Properties predicted by machine learning for possibly hypothetical materials (not simulated directly):

ML-DFT-r2SCAN run on La4Yb4Ni2SnTe13 (P-3) finished: predicted E_g = 0.0 eV
ML-DFT-r2SCAN run on CoO (cobalt(II) oxide) (Fm-3m), (210) surface, from the bulk band edges finished: IP = 4.7 eV
ML-r2SCAN+rVV10 run on Rb2SiAs2 (Ibam), 300 K finished: phonon thermal conductivity of the isotopically pure crystal = 1.5 W m⁻¹ K⁻¹
ML-r2SCAN with hybrid band edges run on amorphous Hf0.7Y0.3O1.85 on Si (remark: a learned potential made the glass; this method failed a lab check) finished: conduction band discontinuity (Hf0.7Y0.3O1.85 minus Si) = 1.6 eV
ML-DFT-r2SCAN run on Ta2Fe (I4/mcm), (211) surface finished: electron work function = 4.4 eV
ML-r2SCAN+rVV10 run on monoclinic Y2SiO5(10-1)/hexagonal NbSi2(0001) interface (remark: this method failed a lab check) finished: work per unit area to separate the interface into two free surfaces = 1.4 J/m²
ML-r2SCAN+rVV10 run on MnGaF5 (C2/c) finished: predicted E_g = 3.0 eV
ML-DFT-r2SCAN run on HfTe5 (hafnium pentatelluride) (Cmcm) finished: shear elastic modulus = 10 GPa